Machine-learning estimates for materials that may not exist (not calculations).

Formula & Space group & Method & Remark & κ_min [W/m-K] \\
\hline
CaAlSn3 & Fmm2 & ML-r2SCAN & probably metallic, and in good metals electrons carry most of the heat & 0.403 \\
Nb3V2W3 intermetallic & #71 & ML-r2SCAN & probably metallic, and in good metals electrons carry most of the heat & 0.90 \\
ordered CaZn2.5Cd1.5S5 & #7 & ML-r²SCAN+rVV10 & - & 0.648 \\
SrPdPtAg & R3m & ML-r2SCAN & probably metallic, and in good metals electrons carry most of the heat & 0.525 \\
Mo2CoPt intermetallic & #47 & ML-r2SCAN & probably metallic, and in good metals electrons carry most of the heat & 1.16 \\
La2AlTl3Pd2 intermetallic & #51 & ML-r2SCAN & probably metallic, and in good metals electrons carry most of the heat & 0.439 \\
SrSc2AgAu4 & R-3m & ML-r2SCAN & probably metallic, and in good metals electrons carry most of the heat & 0.431 \\
BaCa2Bi2 intermetallic & #139 & ML-r²SCAN+rVV10 & - & 0.294 \\
bismuth ytterbium oxide (Bi3YbO6) & #36 & ML-r2SCAN & - & 0.622 \\
barium cobalt oxide (BaCo3O6) & #63 & ML-r2SCAN & - & 1.30 \\
Al2SiO5 & P32 & ML-r2SCAN & - & 2.07 \\
yttrium copper germanide (Y3CuGe3) & #2 & ML-r2SCAN & probably metallic, and in good metals electrons carry most of the heat & 0.812 \\
As2 S6 Zr1 & #146 & ML-r²SCAN+rVV10 & - & 0.468 \\
PtNiRuGa2 & I-4m2 & ML-r2SCAN & probably metallic, and in good metals electrons carry most of the heat & 0.99 \\
Cu8 Hf1 La2 Li2 Mn1 Sb2 & #166 & ML-r2SCAN & probably metallic, and in good metals electrons carry most of the heat & 0.702 \\
iron tin sulfide (FeSnS) & #4 & ML-r2SCAN & probably metallic, and in good metals electrons carry most of the heat & 0.783 \\